Estimates, from a fitted model

# ML-estimated atomic volume Ω [Å^3]; ML-estimated highest optical phonon frequency [cm^-1]
Cs2NaAlCl6 | 28.1 380
Rb2Re3Se4I3 | 32.6 302
K2H5N7O14 | 12.79 2488
Ce5Hf2Br9 (Pnma, #62) | 31.3 209
N9Pr3Ta2Zr2 | 13.85 811
KMgN (P63/mmc, #194) | 16.80 511
Mg0.75Ca0.25In2Te4 | 34.2 255
KZr2ZnF11 | 14.57 657
Cs2LiErCl6 | 28.7 282
MgGaIn2 (P63/mmc, #194) | 22.6 188
K2Mn3SnO9 | 13.36 720
In3CoO | 17.74 363
Sc3FeO6 | 11.40 699
Rb2SnCu | 38.1 221
Be2LuB5O11 | 9.20 1430
Sc6TeP5 (C2/m, #12) | 19.76 343
Sr4FeCN5 | 17.19 1533
Yb4Sb6Au7 | 22.8 170
Sr2FeC2O6F2 | 12.81 1536
AgWCl6 | 24.9 367
SmNb3O9 | 12.65 906
Cu2Ni0.01Sr0.99GeS4 | 20.7 402
SiH4BrO (Pbca) | 14.74 2816
Yb4Mg3Os2 | 23.7 254
NiP4Cl10O6 | 21.7 1106
YPSe | 21.3 350
Rb4MgW3Sn12 | 28.9 246
LuH23C17O5 | 9.32 3446
CsAl0.78Ga0.22W2O8 | 16.95 1042
Gd2BeO4 | 12.69 863
K3Ta2SbS11 | 25.5 473
Sr2BeSi2O7 | 12.78 1079